MgZr2CO7 (I-42d, tetragonal); ML-r2SCAN; phonon contribution to the Helmholtz free energy (T = 200 K): 79.0 meV per atom